ML estimates for known or invented materials (not calculations).

orthorhombic sodium cadmium bromide Na2CdBr4 [#65]
functional: ML-DD-r2SCANH with spin-orbit coupling
bandgap difference (lowest direct − fundamental, DD-r2SCANH): 0.01 eV